Machine-learning estimates, not calculations

Q: What does ML-predicted r²SCAN+rVV10 give for tetragonal hafnium dihydride (101) on top of cubic lithium chloride (100) (remark: this method failed a lab check: work of separation)?
A: The ideal work of separation is 0.3 J/m².

Task: estimate the ML-predicted r²SCAN+rVV10 result for tetragonal Ba$_4$Sb$_2$O(001) on top of tetragonal Ba$_2$OTe(001).
Answer: ideal work of separation 0.7 J/m²

Q: What does ML-predicted r²SCAN+rVV10 give for tetragonal MnGa(001) on top of D0a TaNi$_3$(010)?
A: The ideal work of separation is 4.5 J/m².

Q: What does ML-predicted r²SCAN+rVV10 give for cubic HfW$_2$(110) on top of fluorite calcium fluoride (110) (remark: this method failed a lab check: work of separation)?
A: The ideal work of separation is 1.2 J/m².